compound; symmetry; method; E_coh [eV atom⁻¹]
BaZr9N12; C2/m, No. 12; ML-r2SCAN+rVV10; 6.93
C8H14Br2N10; P-1, No. 2; ML-r2SCAN+rVV10; 4.37
Np2Pd2In; P4/mbm, No. 127; ML-r2SCAN; 4.51
CaMn2AsN; Cmcm, No. 63; ML-r2SCAN; 4.12
Si3SnB16H4N20; P21/c, No. 14; ML-r2SCAN; 6.22
K2Se; P-6m2, No. 187; ML-r2SCAN; 2.66
Ta6ZnIn5Cu5Sn; Cmmm, No. 65; ML-r2SCAN; 4.65
LaCo2Rh3; Pmma, No. 51; ML-r2SCAN; 5.24
YbPdMo2O8; P2/c, No. 13; ML-r2SCAN; 5.51
In5Sb3; P63/mcm, No. 193; ML-r2SCAN+rVV10; 2.72
KHf3Cu2P2S15; P-1; ML-r2SCAN+rVV10; 4.59
CaTi6Mn2N9; P-6m2, No. 187; ML-r2SCAN; 5.95
Ni2CrGe; P4/mmm, No. 123; ML-r2SCAN; 4.31
La4AgIn3; Pmm2, No. 25; ML-r2SCAN; 3.73
C12H14N2O2S2; P-1, No. 2; ML-r2SCAN+rVV10; 4.76
CsNa2PrCr2PS8; C2/m, No. 12; ML-r2SCAN; 3.93